Properties predicted by machine learning for known or invented materials (not calculations).

the β-AlIn0.5Ga0.5O3/β-In0.5Ga1.5O3 interface, strained to β-Ga2O3 (010) was studied in an ML model of a dielectric-dependent hybrid+SOC (remark: this method failed a lab check), where its VBO (β-AlIn0.5Ga0.5O3 relative to β-In0.5Ga1.5O3) equals -0.1 eV.